Q: What does ML-r²SCAN+rVV10 with HSE06 band edges give for monolayer WSe2 on AuIn2(111) (remark: this method failed a lab check)?
A: The Ec − EF at the interface is 0.74 eV.

Task: estimate the ML-r²SCAN+rVV10 with HSE06 band edges result for 1L-PbI2 on a TaC(100) electrode (remark: this method failed a lab check).
Answer: Ec − EF at the interface -0.49 eV

Task: estimate the ML-r²SCAN+rVV10 with HSE06 band edges result for 1L-phosphorene on a Ru(10-11) electrode (remark: this method failed a lab check).
Answer: Ec − EF at the interface 0.55 eV

Q: What does ML-r²SCAN+rVV10 with HSE06 band edges give for 1L-MoSSe (S side down) on a CoSi2(111) electrode (remark: this method failed a lab check)?
A: The Ec − EF at the interface is 0.77 eV.

Q: What does ML-r²SCAN+rVV10 with HSE06 band edges give for 1L-ZrS3 on a Co(10-10) electrode (remark: this method failed a lab check)?
A: The Ec − EF at the interface is 0.22 eV.

Q: What does ML-r²SCAN+rVV10 with HSE06 band edges give for 1L-WSSe (S side down) on an Al(110) electrode (remark: this method failed a lab check)?
A: The Ec − EF at the interface is 0.31 eV.

Task: estimate the ML-r²SCAN+rVV10 with HSE06 band edges result for 1L-ZrNCl on a HfSiS electrode (remark: this method failed a lab check).
Answer: Ec − EF at the interface 0.30 eV

Q: What does ML-r²SCAN+rVV10 with HSE06 band edges give for 1L-MoSSe (S side down) on a graphite electrode (remark: this method failed a lab check)?
A: The Ec − EF at the interface is 0.21 eV.

Task: estimate the ML-r²SCAN+rVV10 with HSE06 band edges result for 1L-Bi2Te3 on a Cd(0001) electrode (remark: this method failed a lab check).
Answer: Ec − EF at the interface -0.80 eV

Q: What does ML-r²SCAN+rVV10 with HSE06 band edges give for monolayer MoSe2 on In(001) (remark: this method failed a lab check)?
A: The Ec − EF at the interface is 0.53 eV.

Q: What does ML-r²SCAN+rVV10 with HSE06 band edges give for 1L-WSSe (S side down) on a Ti2CCl2 electrode (remark: this method failed a lab check)?
A: The Ec − EF at the interface is 0.72 eV.

Q: What does ML-r²SCAN+rVV10 with HSE06 band edges give for 1L-MoSSe (Se side down) on a TiC(100) electrode (remark: this method failed a lab check)?
A: The Ec − EF at the interface is 0.93 eV.

Q: What does ML-r²SCAN+rVV10 with HSE06 band edges give for 1L-ZrNCl on an Ag(111) electrode (remark: this method failed a lab check)?
A: The Ec − EF at the interface is 0.12 eV.

Task: estimate the ML-r²SCAN+rVV10 with HSE06 band edges result for 1L-ZrSe2 on a NbS2 electrode (remark: this method failed a lab check).
Answer: Ec − EF at the interface 1.05 eV

Q: What does ML-r²SCAN+rVV10 with HSE06 band edges give for 1L-HfS2 on an Al(100) electrode (remark: this method failed a lab check)?
A: The Ec − EF at the interface is 0.31 eV.

Task: estimate the ML-r²SCAN+rVV10 with HSE06 band edges result for monolayer PtS2 on Y(10-10) (remark: this method failed a lab check).
Answer: Ec − EF at the interface 1.76 eV